# Approximate values from a learned model for real and hypothetical materials

Formula  Symmetry  Case  Theory  Remark  Result
L12 HfIr3(100)/tetragonal CdGeAs2(101) interface  -  -  ML-r²SCAN+rVV10  this method failed a lab check  work of separation 3.05 J/m²
CGa2S  I-42d, No. 122  -  ML-HSE06  -  electronic permittivity 7.13
Zn2PdO4  P4122  temperature: 300  ML-r2SCAN  -  mean lattice thermal conductivity with one isotope of each element at 300 K by the Boltzmann equation in r2SCAN 18.3 W/(m K)
BRbS2Ta15 (0 1 0)  P1, No. 1  -  ML-RPBE  -  adsorption energy of H by RPBE -0.34 eV